Machine-learning estimates, not calculations

compound & symmetry & system & theory & result \\
\hline
InP & F-43m & Ge migration by the interstitial mechanism, zinc-blende, charge 0 & ML-predicted r2SCAN & hopping barrier for long-range diffusion 0.81 eV \\
ordered zinc blende Si0.5Ge0.5 & - & interstitial vanadium diffusion, neutral charge state & ML-predicted HSE06 & migration barrier 1.5 eV \\
ZrN & Fm-3m & Ga migration by the vacancy mechanism, rock-salt, on Zr's site, paired with a vacancy of Zr & ML-predicted r2SCAN & kinetic barrier to long-range diffusion 3.81 eV \\
GeO2 & P42/mnm & interstitial tungsten diffusion, rutile, charge +2 & ML-predicted HSE06 & diffusion barrier 2.01 eV \\
HfSiO4 & - & interstitial W atom in the +3 charge state, zircon-type & ML-estimated r2SCAN & energy barrier for diffusion (excluding formation) 1.02 eV \\
SiC & F-43m & F substituting C and migrating via a C vacancy [+1], 3C & ML-estimated HSE06 & migration barrier 4.39 eV \\
SnO & P4/nmm & migration of interstitial Fe, tetragonal, charge +3 & ML-HSE06 & migration barrier 0.74 eV \\
NiSi2 & - & F_int, fluorite-type & estimated r2SCAN & activation energy for migration 0.71 eV \\